Surrogate-model predictions for real and hypothetical materials (not simulated directly)

compound  space group  functional  result
Ca1 Cu1 Ru1 Zn1  Pmmm, #47  ML-r2SCAN  plasma frequency ωp 4.4 eV
Co3 Ga4  C2/m, #12  ML-r2SCAN  plasma frequency ωp 2.5 eV
Ba3 Ga1 Hg5 Sr2  P6mm, #183  ML-r2SCAN  plasma frequency ωp 2.2 eV
Sn1 Y2 Zn1  P4/mmm, #123  ML-r2SCAN  plasma frequency ωp 3.6 eV
Ni6 Rh1 Ta2  C2/m, #12  ML-r2SCAN  plasma frequency ωp 3.0 eV
Ag1 Pt2 Rh1  R-3m, #166  ML-r2SCAN  plasma frequency ωp 6.6 eV
Fe1 Ti3  Cmcm, #63  ML-r2SCAN  plasma frequency ωp 2.7 eV
palladium monotelluride  P6_3/mmc, #194  ML-r2SCAN  plasma frequency ωp 5.7 eV
Cu2NiTe3C  P21/m  ML-r2SCAN  plasma frequency ωp 3.1 eV
Ga1 Ni9 Ti2  P4/mmm, #123  ML-r2SCAN  plasma frequency ωp 2.3 eV
Bi7Sb2Te2As7Pd19  P-6m2  ML-r2SCAN, from the Fermi surface  mean plasma energy ħω_p 3.8 eV
Y3Rh2Sn3  Cmcm  ML-r2SCAN  plasma frequency ωp 2.9 eV
Al4 Au2 Ba1 Lu1 Ni1  R-3m, #166  ML-r2SCAN  plasma frequency ωp 4.1 eV
Cu1 Ga2 Hf2  C2/m, #12  ML-r2SCAN  plasma frequency ωp 3.4 eV
Al12 Ru4 Y3  P6_3/mmc, #194  ML-r2SCAN  plasma frequency ωp 2.0 eV
Cu3Si  P63cm  ML-r2SCAN  plasma frequency ωp 6.1 eV
La6Pt2Ca  Immm  ML-r2SCAN  plasma frequency ωp 1.8 eV
Al1 Bi3 Ge1 Nb10  P4/mmm, #123  ML-r2SCAN+rVV10, from the Fermi surface  mean plasma energy ħω_p 2.9 eV
As1 Zr2  I4/mmm, #139  ML-r2SCAN  plasma frequency ωp 3.9 eV
Zr3Sc12Zn14Ir9  Immm  ML-r2SCAN  plasma frequency ωp 2.5 eV
In1 Y3  P6_3/mmc, #194  ML-r2SCAN  plasma frequency ωp 2.5 eV
Cu1 Pd4 Pt1  C2/m, #12  ML-r2SCAN  plasma frequency ωp 5.0 eV
Rh13 Ru3  Amm2, #38  ML-r2SCAN  plasma frequency ωp 6.8 eV
Ca2BaRh  R3m  ML-r2SCAN  plasma frequency ωp 2.3 eV